Machine-learning estimates, not calculations

crystal & method & remark & work of separation [J/m²] \\
\hline
Im$\bar{3}$m Nb (100)/Pm$\bar{3}$m Sr$_3$SnO (110) junction & ML-estimated r2SCAN+rVV10 & - & 1.25 \\
Pmmn RuB$_2$ (110)/P6$_3$/mmc ZrNi$_3$ (10$\bar{1}$1) junction & ML-estimated r2SCAN+rVV10 & - & 4.75 \\
Cmcm ScGe$_2$ (010)/Cmcm Fe$_3$Al$_2$Si$_4$ (010) junction & ML-estimated r2SCAN+rVV10 & - & 2.98 \\
Pm-3m NdHg(100) on Fm-3m Au(111) & ML-estimated r2SCAN+rVV10 & - & 2.88 \\
Ba(110) on TaN-ended Ta2N(11−21) (ε-Fe2N structure) & ML-estimated r2SCAN+rVV10 & this method has passed no lab check, and failed one on pairs that react & 1.7 \\
Cmcm BaPd (111)/Fm$\bar{3}$m ZrO$_2$ (111) junction & ML-estimated r2SCAN+rVV10 & this method failed a lab check: work of separation & 0.84 \\
P6$_3$/mmc AlTi$_4$N$_3$ (0001)/P2$_1$/m PbTi$_3$O$_7$ (001) junction & ML-estimated r2SCAN+rVV10 & this method failed a lab check: work of separation & 3.43 \\
Al3Sc(111) on TiO2-ended SrTiO3(001) (cubic perovskite structure) & ML-estimated r2SCAN+rVV10 & this method failed a lab check: a work of adhesion's change between two substrates & 1.49 \\
I4/mcm Mo5Si3(110) on P6/mmm SrPd5(0001) & ML-estimated r2SCAN+rVV10 & - & 4.16 \\
P63/mmc Co(0001) on R-3m Sb2Te3(0001) & ML-estimated r2SCAN+rVV10 & this method failed a lab check: work of separation & 1.31 \\
F$\bar{4}$3m BeS (100)/P4$_2$/mnm SnO$_2$ (100) junction & ML-estimated r2SCAN+rVV10 & - & 2.06 \\
P$\bar{3}$m1 CaO$_2$H$_2$ (0001)/R$\bar{3}$m B$_6$P (0001) junction & ML-estimated r2SCAN+rVV10 & - & 0.3 \\